* Zr₃Ga₂/H-terminated diamond(100) Schottky contact: ML-r2SCAN with HSE06 band edges (remark: this method failed a lab check) Schottky barrier to the conduction band 4.72 eV
* HfOs on BP(110): ML-r2SCAN with HSE06 band edges (remark: this method failed a lab check) Schottky barrier to the conduction band 1.19 eV